Estimates from a network trained on simulations for known or invented materials

ML-r2SCAN run on delafossite CuSmO2, samarium–copper anti-site defect pair, charge: 0 finished: formation energy of a close antisite pair = 3.96 eV
ML-r2SCAN+rVV10 run on Zn10HgTe8Se3 (P-1), Zn and Hg on each other's sites, charge: 0 finished: formation energy of a close antisite pair = -0.08 eV